| Formula | Functional | Remark | Interfacial work of separation [J/m2] |
|---|---|---|---|
| HfNbS4 in bilayer form | ML-r2SCAN+rVV10 | this method failed a lab check | 0.325 |
| bilayer SbMg2Te2 | ML-r2SCAN+rVV10 | this method failed a lab check | 0.269 |
| Mo3S2 in bilayer form | ML-r2SCAN+rVV10 | this method failed a lab check | 0.453 |
| ThNI in bilayer form | ML-r2SCAN+rVV10 | this method failed a lab check | 0.277 |
| bilayer PbBi2Te2Si2 | ML-r2SCAN+rVV10 | this method failed a lab check | 0.334 |
| TaPd2Te3 in bilayer form | ML-r2SCAN+rVV10 | this method failed a lab check | 0.367 |
| NaSb2S4 in bilayer form | ML-r2SCAN+rVV10 | this method failed a lab check | 0.347 |
| bilayer TaFeTe4 | ML-r2SCAN+rVV10 | this method failed a lab check | 0.360 |
| bilayer SnAsHO3 | ML-r2SCAN+rVV10 | this method failed a lab check | 0.329 |
| MoMgSeO6 in bilayer form | ML-r2SCAN+rVV10 | this method failed a lab check | 0.462 |
| TiTeSe in bilayer form | ML-r2SCAN+rVV10 | this method failed a lab check | 0.331 |
| TiSeTe in bilayer form | ML-r2SCAN+rVV10 | this method failed a lab check | 0.338 |
| TiCPH3O3 in bilayer form | ML-r2SCAN+rVV10 | this method failed a lab check | 0.238 |
| bilayer Li2SO3 | ML-r2SCAN+rVV10 | this method failed a lab check | 0.253 |
| In2S5 in bilayer form | ML-r2SCAN+rVV10 | this method failed a lab check | 0.380 |
| Sr3Zn2O4Br2 in bilayer form | ML-r2SCAN+rVV10 | this method failed a lab check | 0.333 |
| bilayer GaSb | ML-r2SCAN+rVV10 | this method failed a lab check | 0.307 |
| GaGeS in bilayer form | ML-r2SCAN+rVV10 | this method failed a lab check | 0.253 |
| PdSeI2 in bilayer form | ML-r2SCAN+rVV10 | this method failed a lab check | 0.291 |
| Ta5P2Te4 in bilayer form | ML-r2SCAN+rVV10 | this method failed a lab check | 0.384 |
| MnTe2 in bilayer form | ML-r2SCAN+rVV10 | this method failed a lab check | 0.384 |
| bilayer Ni2NbSe2 | ML-r2SCAN+rVV10 | this method failed a lab check | 0.378 |
| CdBr2 in bilayer form | ML-r2SCAN+rVV10 | this method failed a lab check | 0.185 |
| Cd(OH)2 in bilayer form | ML-r2SCAN+rVV10 | this method failed a lab check | 0.549 |